Machine-learning estimates, not calculations

rutile titania (P4$_{2}$/mnm, no. 136), Mn-Be pair (Mn$_{\mathrm{Ti}}$–Be$_{\mathrm{i}}$); ML-estimated DFT-HSE06; association energy ((Mn$_{\mathrm{Ti}}$–Be$_{\mathrm{i}}$)$^{4+}$ from Mn$_{\mathrm{Ti}}^{2+}$ + Be$_{\mathrm{i}}^{2+}$, isolated defects minus complex): -0.08 eV
IGZO (P2/m, no. 10), Ca-W pair (Ca$_{\mathrm{In}}$–W$_{\mathrm{Ga}}$), atomically ordered alloy; ML-predicted DFT-HSE06; association energy (neutral defects, isolated defects minus complex): 2.89 eV